Estimates, from a fitted model

ML-estimated bulk modulus [GPa]
Ba0.05Zn0.95Ta2O6 is 194
Na6Te2Ir3O15 is 87
SrMnGe2 is 57
Mn0.98V0.02F2 is 88
Rb2FeNi2H8 is 29.9
CrBiB2S5 is 42.2
Zn2Ir is 142
RbBi7O11 is 47.5
MnReAs3 is 115
Bi3In13Ni2S26 is 52
Ti4W2O is 220
SrBi2 is 40.4
ScPt4 is 225
DyTmP2 is 96
TiRu4 is 266
LaIr3Zn is 176